| Compound | Space group | Functional | Result |
|---|---|---|---|
| Li2TiF6 | C2/c | ML-HSE | electronic part of the relative permittivity (ε_el) 2.29 |
| NpSiNi2F12 | Fm-3m | ML-HSE | electronic part of the relative permittivity (ε_el) 2.19 |
| Ta2Zr3Hf2ZnO16 | P2_1 | ML-r2SCANh | electronic part of the relative permittivity (ε_el) 4.56 |
| Zn2Tl3As3O14 | R-3m | ML-r²SCAN | r2SCAN electronic dielectric constant 4.67 |
| GaPO3Te | P1 | ML-r²SCAN | electronic part of the relative permittivity (ε_el) 3.78 |
| Ti2SmNaO6 | Pmn2_1 | ML-r2SCANh | electronic part of the relative permittivity (ε_el) 5.18 |
| Zr5Ce3O16 | C222 | ML-r²SCAN | electronic part of the relative permittivity (ε_el) 5.43 |
| ZnGa2Se3S | P1 | ML-r2SCANh | electronic part of the relative permittivity (ε_el) 6.11 |